A machine-learned model estimated all of the following values to approximate the stated functional; they are not calculations or measurements. Some random noise has been added.

Question: For the vanadium interstitial sitting between the VGe<sub>2</sub> (CrSi2 type) film and the Si(110) surface (remark: an idealized interface), what is the segregation energy in estimated r²SCAN? Answer: -2.17 eV.
For a system consisting of the dopant-decorated vacancy PMg3V in α-germanium, the estimated HSE06 vacancy-dopant cluster binding energy (amount by which the neutral cluster lies below all its isolated neutral parts) is 4.26 eV.
The short answer is that the estimated HSE06 pairing energy for neutral pair from neutral constituents (positive if bound) for the Na_Ge–Scᵢ complex in zinc blende Si₀.₅Ge₀.₅ (ordered arrangement of the alloy atoms) is 3.22 eV.
At the estimated HSE06 level, the binding energy (positive if they attract) (between neutral defects) for Fe on Si's site next to interstitial H in zinc-blende SiGe (F-43m, an ordered alloy) is about 2.04 eV.
Entry for the boron-iron pair (B_i–Fe_Ge) in zincblende Si0.5Ge0.5 (ordered alloy structure): estimated HSE06 binding energy (positive if they attract) (between neutral defects) = 2.3 eV.
Modelling Ti-ended Ti<sub>2</sub>AlC(0001) (211 MAX structure) covered first with 8.9 atoms/nm² of hydrogen and then with Zn(0001) (remark: not checked against measurements) with estimated r²SCAN, one finds that the relaxed work of separation (impurity left on the energetically preferred surface) is about 1.39 J m⁻².
The estimated HSE06 prediction for the incremental interstitial binding energy of boron at an interstitial site attached to the Se2V complex in diamond cubic Si (Fd-3m) (remark: all defects neutral) is about 4.0 eV.
The neutral-interstitial binding energy for diamond-cubic Ge (Fd-3m) containing an interstitial cobalt atom attached to a vacancy with three B on neighbouring lattice sites, according to estimated HSE06, is 3.0 eV.
For a system consisting of the (Cd<sub>Ge</sub> + Cu<sub>i</sub>) complex in zinc-blende Si<sub>0.5</sub>Ge<sub>0.5</sub> (ordered mixed crystal), the estimated HSE06 binding energy (positive if they attract) (between neutral defects) is 1.7 eV.
The minimum segregation energy (interface minus semiconductor interior, at the most favourable site) that estimated r²SCAN assigns to the Hf<sub>2</sub>Si/Ge(001) heterointerface hosting the C_i defect (remark: an idealized interface) is -4.45 eV.
[estimated r²SCAN] The bulk-to-interface segregation energy for one tellurium atom in place of a host Si atom located at the Si(001)/ScRu boundary (remark: an idealized interface) is -1.6 eV.
The estimated r²SCAN segregation energy (best interface site versus semiconductor bulk, negative values favour pile-up) for an extra carbon atom between lattice sites at the interface between Sn and Si(110) (remark: an idealized interface) is -1.69 eV.
Turning to interstitial Ag next to interstitial Zn in cubic BAs (F-43m), the estimated HSE06 pairing energy for neutral pair from neutral constituents (energy released on pairing) amounts to about 1.0 eV.
What does estimated HSE06 give for the binding energy (positive if they attract) (between neutral defects) of a Fe substitutional on Ge paired with the Al interstitial in zinc-blende SiGe (ordered alloy structure)? 2.59 eV.
Checked the estimated HSE06 binding energy of the added interstitial for boron at an interstitial site bound to a complex of one vacancy and one In on adjoining lattice sites in α-Ge (remark: all defects neutral) and got 4.9 eV.
